Calculated results with some random noise added

ferroelectric orthorhombic HfO2, F–Zr defect pair (F(O)–Zr(Hf)) by approximate DFT-HSE06 (remark: some electrons of F_O–Zr_Hf(-3) may be the host's own) → binding energy for F(O)[−] + Zr(Hf)[−] + e⁻ -> (F(O)–Zr(Hf))[3−] (energy cost of separating the pair) 1.66 eV
α-Al2O3, C–Mg defect pair (C(Al)–Mg(Al)) by approximate DFT-HSE06 (remark: C_Al–Mg_Al(-6) can rearrange into a lower defect; C_Al–Mg_Al(-6) has rearranged away from the named sites; the host may rearrange around C_Al–Mg_Al(-6); some electrons of C_Al–Mg_Al(-6) may be the host's own; C_Al–Mg_Al(-6) may not be converged; the host may rearrange around C_Al(-3)) → binding energy for C(Al)[3−] + Mg(Al)[−] + 2 e⁻ -> (C(Al)–Mg(Al))[6−] (energy cost of separating the pair) -0.55 eV
4H-SiC, F–vacancy defect pair (F(C)–v(Si)) by approximate DFT-HSE06 (remark: v_Si can rearrange into a lower defect) → binding energy for F(C)[2+] + v(Si)[0] -> (F(C)–v(Si))[2+] (energy cost of separating the pair) 4.26 eV
beta-Ga2O3 [C2/m, #12], S–S defect pair (S(O)–S(O)) by approximate DFT-HSE06 (remark: S_O–S_O(+4) may not be converged; the host may rearrange around S_O–S_O(+4); S_O(+4) may not be converged; the host may rearrange around S_O(+4)) → binding energy for Fermi level at the host's own trapped hole's level (energy cost of separating the pair) -4.36 eV
α-quartz SiO2 [P3221, #154], Sn–Sn defect pair (Sn(Si)–Sn(Si)) by approximate DFT-HSE06 → binding energy for neutral pair from neutral constituents (energy cost of separating the pair) -0.08 eV
α-GaN, Ge–O defect pair (Ge(Ga)–O(N)) by approximate DFT-HSE06 → binding energy for neutral pair from neutral constituents (energy cost of separating the pair) 0.1 eV
ZB GaAs, B–Li defect pair (B(Ga)–Li(i)) by approximate DFT-HSE06 → binding energy for B(Ga)[0] + Li(i)[+] -> (B(Ga)–Li(i))[+] (energy cost of separating the pair) -0.32 eV